{"compound": "monoclinic TaSrNaSe4", "space_group": "#11", "method": "ML-r2SCAN+rVV10", "predicted VBM–CBM gap [eV]": 2.2}
{"compound": "non-crystalline HfO2–Y2O3–Al2O3 (67.5 mol% HfO2, 17.2 mol% Y2O3, 15.2 mol% Al2O3)", "method": "ML-r2SCAN", "remark": "a learned potential made the glass", "zero-frequency dielectric constant": 17}
{"compound": "orthorhombic BeBa4Si2N6", "space_group": "#70", "system": "(011) face, from the bulk band edges", "method": "ML-r2SCAN", "E_vac − E_VBM [eV]": 1.9}
{"compound": "tetragonal Ta2Ca3O8", "space_group": "#88", "method": "ML-r2SCAN", "hole effective mass [m_0]": 8}
{"compound": "non-crystalline Se58Sb17Ge13Ga12", "method": "ML-r2SCAN+D3", "remark": "a learned potential made the glass", "predicted bandgap energy with band tails omitted [eV]": 1.7}
{"compound": "FeMgSiO4F", "space_group": "P-6m2", "system": "(10-10) surface", "method": "ML-r2SCAN+rVV10", "E_vac − E_VBM [eV]": 6.4}
{"compound": "rhombohedral ScKO2", "space_group": "#166", "system": "native K interstitial (K_i)", "method": "ML-HSE06", "remark": "further charges may be stable", "(0/1+) CTL above the VBM [eV]": 5.4}
{"compound": "triclinic Ni3Ti2HfO9", "space_group": "#2", "method": "ML-HSE06", "high-frequency dielectric constant": 5.0}
{"compound": "orthorhombic germanium diselenide (GeSe2)", "space_group": "#43", "system": "Ge-site P (PGe), in the growth that favours it most", "method": "ML-r2SCAN+rVV10 with HSE06 band edges", "remark": "further charges may be stable", "defect formation energy with E_F halfway between the VBM and CBM [eV]": 0.7}
{"compound": "cubic CsMnC3N3", "space_group": "#225", "method": "ML-HSE06", "predicted VBM–CBM gap [eV]": 0.7}
{"compound": "triclinic TiAlGa14O24", "space_group": "#1", "system": "(10-2) face", "method": "ML-r2SCAN", "ΔE_H* (r2SCAN) [eV]": -0.3}
{"compound": "non-crystalline Si0.64Al0.22Ta0.14O1.47N0.32", "method": "ML-r2SCAN", "remark": "a learned potential made the glass", "ΔE_f [eV per atom]": -2.5}